Estimates, from a fitted model

Columns: ML-estimated volume per atom [Å³]; ML-estimated enthalpy of formation [eV atom⁻¹]; ML-estimated Debye temperature Θ_D [K]
FeGa5La (P4/mmm): 18.42 -0.40 338
Bi<sub>4</sub>La<sub>2</sub>Ba<sub>3</sub>O<sub>12</sub> (Pnma, No. 62): 17.83 -2.4 257
LaNaK<sub>2</sub>Br<sub>6</sub>: 35.1 -2.1 152
K2Te3P4O17: 14.41 -2.0 328
CeCd3: 24.4 -0.31 189
BaCa(BO3)H: 13.70 -2.7 359
RuVPrO: 15.88 -1.5 294
CuTiH<sub>14</sub>O<sub>8</sub>F<sub>4</sub>: 8.68 -1.5 409